Crystal, Symmetry, Theory, Enthalpy of formation [eV/atom]
RuIr3O8, Immm, ML-r2SCAN, -1.02